Estimates for ideal, clean interfaces

| formula | method | remark | result |
|---|---|---|---|
| Mo(100) grown on ZnIn2Te4(001) | estimated r²SCAN+rVV10 | this method failed a lab check: work of separation | ideal work of separation (W_sep) 2.66 J m⁻² |
| Pd4S(100) grown on HgCdO2(100) | estimated r²SCAN+rVV10 | this method failed a lab check: work of separation | ideal work of separation (W_sep) 1.46 J m⁻² |
| Ag3Sn(001) grown on bcc W(100) | estimated r²SCAN+rVV10 | - | ideal work of separation (W_sep) 3.43 J m⁻² |
| P21/m NbSe3(001) on P63/mmc TiSe(10-10) | estimated r²SCAN+rVV10 | - | ideal work of separation (W_sep) 0.88 J m⁻² |
| ScNi2(100) grown on Ti3AlN(100) | estimated r²SCAN+rVV10 | - | ideal work of separation (W_sep) 3.48 J m⁻² |
| TiIr3(110) grown on MgAg(100) | estimated r²SCAN+rVV10 | - | ideal work of separation (W_sep) 3.64 J m⁻² |
| Zn2V2O7(110) grown on Te(10-10) | estimated r²SCAN+rVV10 | - | ideal work of separation (W_sep) 0.31 J m⁻² |
| C2/m NbTe2(10-1) on P4/nmm ZrSiS(001) | estimated r²SCAN+rVV10 | - | ideal work of separation (W_sep) 0.37 J m⁻² |
| CeO2(110)–Sb(0001) interface | estimated r²SCAN+rVV10 | this method failed a lab check: a work of adhesion's change between two substrates | separation work 0.4 J m⁻² |
| NbAs(101) grown on MgAg(100) | estimated r²SCAN+rVV10 | - | ideal work of separation (W_sep) 2.04 J m⁻² |
| Fm-3m YSb(100) on Im-3m Ta(100) | estimated r²SCAN+rVV10 | - | ideal work of separation (W_sep) 2.07 J m⁻² |
| VTc(111) grown on NbTe2(20-1) | estimated r²SCAN+rVV10 | - | ideal work of separation (W_sep) 2.08 J m⁻² |
| Ti4O5(001) grown on RuSi(100) | estimated r²SCAN+rVV10 | this method failed a lab check: work of separation | ideal work of separation (W_sep) 2.92 J m⁻² |
| TbZn(100) grown on Bi2Te2S(0001) | estimated r²SCAN+rVV10 | this method failed a lab check: work of separation | ideal work of separation (W_sep) 2.2 J m⁻² |
| TaNi3(100) grown on Nb5N6(10-12) | estimated r²SCAN+rVV10 | - | ideal work of separation (W_sep) 3.12 J m⁻² |
| ScAl3(100) grown on CaCN2(01-12) | estimated r²SCAN+rVV10 | this method failed a lab check: work of separation | ideal work of separation (W_sep) 0.6 J m⁻² |
| hexagonal Co(0001) grown on Ir3Ge7(100) | estimated r²SCAN+rVV10 | - | ideal work of separation (W_sep) 3.11 J m⁻² |
| TlI(010) grown on SnO2(100) | estimated r²SCAN+rVV10 | - | ideal work of separation (W_sep) 0.42 J m⁻² |
| Bi3Se4(0001) grown on ScSe(100) | estimated r²SCAN+rVV10 | - | ideal work of separation (W_sep) 0.89 J m⁻² |
| Sc2O2S(0001) grown on ScCl3(0001) | estimated r²SCAN+rVV10 | - | ideal work of separation (W_sep) 0.29 J m⁻² |
| I4/mcm W5Si3(101) on Pm-3m ScRh3(111) | estimated r²SCAN+rVV10 | - | ideal work of separation (W_sep) 4.84 J m⁻² |
| YbSi2(10-11) grown on SrGeTeO6(11-22) | estimated r²SCAN+rVV10 | this method failed a lab check: work of separation | ideal work of separation (W_sep) 1.99 J m⁻² |
| cubic GeTe(111) grown on SrV2O6(100) | estimated r²SCAN+rVV10 | - | ideal work of separation (W_sep) 0.38 J m⁻² |
| Im-3m W(110) on I41/a CaMoO4(101) | estimated r²SCAN+rVV10 | this method failed a lab check: work of separation | ideal work of separation (W_sep) 1.06 J m⁻² |